However they are worded, all statements below give machine-learned estimates of the named method's results, not calculations or measurements. Some random noise has been added.

We consider Ge containing the Ru_i defect attached to a vacancy decorated with three Zn on adjacent substitutional sites, for which the estimated HSE06 neutral-interstitial binding energy is 2.3 eV.
The estimated HSE06 data give the total binding energy (fully separated minus clustered, neutral charge states throughout) for a vacancy whose nearest neighbours include three As and one Al in diamond-cubic Ge (Fd-3m, no. 227) as about 5.2 eV.
For reference, the estimated HSE06 total association energy (energy released when the vacancy and all dopants come together, all species neutral) for a single P2Se2V defect in α-germanium is about 7.3 eV.
The predicted binding energy of the complex (neutral pair from neutral constituents, isolated defects minus complex) for Co on Si's site next to Ru on Si's site in zinc-blende SiGe (F-43m, an ordered alloy), using estimated HSE06, is about 0.1 eV.
Question: For a single Li interstitial attached to the dopant-decorated vacancy In3V in Si, what is the interstitial trapping energy (energy before capture minus energy after, neutral charge states throughout) in estimated HSE06? Answer: about 0.8 eV.
Modelling boron in an interstitial position complexed with a substitutional niobium atom (B(i)–Nb(Si)) in Si with estimated HSE06, one finds that the binding energy (positive if they attract) (between neutral defects) is about 1.9 eV.
This section concerns the Ni-In pair (Ni$_\text{i}$–In$_\text{Ge}$) in zinc-blende Si$_{0.5}$Ge$_{0.5}$ (chemically ordered alloy), whose association energy for neutral defects (positive = bound) in estimated HSE06 is about 1.3 eV.
As for a defect pair of P on a lattice site and interstitial Fe in Ge, the binding energy (isolated defects minus complex) for neutral pair from neutral constituents with estimated HSE06 comes out at 1.03 eV.
Based on estimated HSE06, the pairing energy (neutral defects, positive = bound) for the Cd-Li pair (Cd_Ge–Li_Ge) in zinc-blende Si0.5Ge0.5 (ordered mixed crystal) is estimated at 2.01 eV.
Within estimated HSE06, the binding energy (positive if they attract) (between neutral defects) for the F_Ge–Mo_i complex in germanium comes to 2.65 eV.
With the estimated HSE06 functional, the pair binding energy (positive means attraction) for neutral defects for a pair made of In incorporated on the Si sublattice and interstitial W in zincblende SiGe (ordered alloy structure) works out to 1.4 eV.
Our estimated HSE06 estimate of the pair binding energy (neutral defects, positive if bound) for the (Alᵢ–Sᵢ) defect complex in diamond-cubic Ge is 1.1 eV.
Entry for Ba on the Ge site neighboring Ga on the Si site in zinc-blende Si<sub>0.5</sub>Ge<sub>0.5</sub> (F-43m, ordered arrangement of the alloy atoms): estimated HSE06 pair binding energy (energy cost of separating the pair) for neutral pair from neutral constituents = 0.49 eV.
For reference, the estimated HSE06 binding energy (positive if they attract) (between neutral defects) for a complex of an O substitutional and a Co interstitial in diamond-cubic germanium is about 1.9 eV.
We consider W at an interstitial site complexed with Pt at an interstitial site in germanium (Ge), for which the estimated HSE06 E_b (neutral pair from neutral constituents, energy cost of separating the pair) is 1.16 eV.
If estimated HSE06 is used for a defect pair of Zr substituting for Si and Pd substituting for Si in zinc-blende Si0.5Ge0.5 (long-range-ordered alloy), the resulting binding energy (isolated defects minus complex) for neutral defects is 1.1 eV.
As for a pair made of Mn substituting for Ge and Zn substituting for Si in zincblende SiGe (an ordered alloy), the E$_{bind}$ (neutral pair from neutral constituents, energy released on pairing) with estimated HSE06 comes out at 0.6 eV.
The binding energy of the complex (neutral pair from neutral constituents, energy cost of separating the pair) that estimated HSE06 assigns to Hf at an interstitial site neighboring Ag at the Ge position in zinc blende SiGe (F-43m, no. 216, ordered arrangement of the alloy atoms) is 2.3 eV.
